Within ML-r²SCAN, cubic Co2Er21Mg3Mn6 (space group Fm-3m) is found to have an imaginary dielectric function ε2 (interband only) at 1.25 eV of 30.5.
Within ML-r²SCAN, hexagonal Au2BaGe3 (space group P6/mmm) is found to have an imaginary dielectric function ε2 (interband only) at 1.25 eV of 26.1.
monoclinic GeIn6S3Si2 (space group C2/m) was studied in ML-r²SCAN, where its imaginary dielectric function ε2 (interband only) at 1.25 eV equals 9.2.
trigonal La2MgV6 (space group P-3m1) was studied in ML-r²SCAN, where its imaginary dielectric function ε2 (interband only) at 1.25 eV equals 37.9.
Zr7Ge2Si (space group I4/mmm) was studied in ML-r²SCAN, where its imaginary dielectric function ε2 (interband only) at 1.25 eV equals 30.1.
Within ML-r²SCAN, tetragonal Ag3Al4Ba2Ga (space group P-4m2) is found to have an imaginary dielectric function ε2 (interband only) at 1.25 eV of 25.8.
cubic KLa6Se8 (space group Fm-3m) was studied in ML-r²SCAN+rVV10, where its imaginary dielectric function ε2 (interband only) at 1.25 eV equals 0.97.
Within ML-r²SCAN, tetragonal Ni5Sn (space group P4/m) is found to have an imaginary dielectric function ε2 (interband only) at 1.25 eV of 36.6.
monoclinic AgPt3 (space group C2/m) was studied in ML-r²SCAN, where its imaginary dielectric function ε2 (interband only) at 1.25 eV equals 35.7.
tetragonal In2Pt9W (space group P4/mmm) was studied in ML-r²SCAN, where its imaginary dielectric function ε2 (interband only) at 1.25 eV equals 43.6.
SrRuCuAs2 (space group I-4m2) was studied in ML-r²SCAN, where its imaginary dielectric function ε2 (interband only) at 1.25 eV equals 16.8.
Ba3RhTi2O9 (space group P4/mmm) was studied in ML-r²SCAN, where its imaginary dielectric function ε2 (interband only) at 1.25 eV equals 0.470.
Within ML-r²SCAN, CuAg4Al2 (space group R-3m) is found to have an imaginary dielectric function ε2 (interband only) at 1.25 eV of 11.9.
Within ML-r²SCAN, orthorhombic Ba5Ca (space group Cmmm) is found to have an imaginary dielectric function ε2 (interband only) at 1.25 eV of 20.4.
Within ML-r²SCAN, InZrAg (space group P-62m) is found to have an imaginary dielectric function ε2 (interband only) at 1.25 eV of 30.7.
Within ML-r²SCAN, rhombohedral Au9Mg21Mn2Mo (space group R-3m) is found to have an imaginary dielectric function ε2 (interband only) at 1.25 eV of 39.6.
tetragonal Au7Bi2Ga (space group P-4m2) was studied in ML-r²SCAN, where its imaginary dielectric function ε2 (interband only) at 1.25 eV equals 43.5.
Ba2Ru2ZnSb4 (space group Pm) was studied in ML-r²SCAN, where its imaginary dielectric function ε2 (interband only) at 1.25 eV equals 18.7.
orthorhombic Ag3CoP2 (space group Ibam) was studied in ML-r²SCAN, where its imaginary dielectric function ε2 (interband only) at 1.25 eV equals 17.2.
Within ML-r²SCAN, Mg3GaNi4Au4 (space group Pbcm) is found to have an imaginary dielectric function ε2 (interband only) at 1.25 eV of 27.9.
Within ML-r²SCAN, trigonal CuGa2NiSn (space group P-3) is found to have an imaginary dielectric function ε2 (interband only) at 1.25 eV of 41.6.
cubic AsGePd (space group P2_13) was studied in ML-r²SCAN, where its imaginary dielectric function ε2 (interband only) at 1.25 eV equals 32.8.
Within ML-r²SCAN, orthorhombic AuPt5Y6 (space group Cmmm) is found to have an imaginary dielectric function ε2 (interband only) at 1.25 eV of 6.0.
Within ML-r²SCAN, Co3CuAl4 (space group P4/mmm) is found to have an imaginary dielectric function ε2 (interband only) at 1.25 eV of 24.4.
hexagonal AlC2Nb4Sn (space group P-6m2) was studied in ML-r²SCAN, where its imaginary dielectric function ε2 (interband only) at 1.25 eV equals 27.7.
orthorhombic EuGe2Ni (space group Cmcm) was studied in ML-r²SCAN, where its imaginary dielectric function ε2 (interband only) at 1.25 eV equals 20.6.
monoclinic CaGe2Pd3 (space group C2/m) was studied in ML-r²SCAN, where its imaginary dielectric function ε2 (interband only) at 1.25 eV equals 29.8.
Within ML-r²SCAN+rVV10, Y3ScTe2 (space group P-1) is found to have an imaginary dielectric function ε2 (interband only) at 1.25 eV of 18.2.
Mn2V3FeNi14Ir4 (space group Cm) was studied in ML-r²SCAN, where its imaginary dielectric function ε2 (interband only) at 1.25 eV equals 55.7.
Within ML-r²SCAN, hexagonal In2Lu5Pt5Si (space group P6/mmm) is found to have an imaginary dielectric function ε2 (interband only) at 1.25 eV of 28.0.
Within ML-r²SCAN+U, trigonal Ag2O6Zr (space group P-31m) is found to have an imaginary dielectric function ε2 (interband only) at 1.25 eV of 6.6.
trigonal B24CuRu15 (space group P3m1) was studied in ML-r²SCAN, where its imaginary dielectric function ε2 (interband only) at 1.25 eV equals 19.8.